ML-r2SCAN+U predicts that triclinic Fe3Cr2Li6Cs3F24 [P-1] (remark: without LO-TO splitting) has a highest Γ-point phonon frequency of 636 cm^-1.
ML-DFT (r2SCAN) predicts that tetragonal PdYGe4 [I4/mcm] has a B_0 of 94 GPa.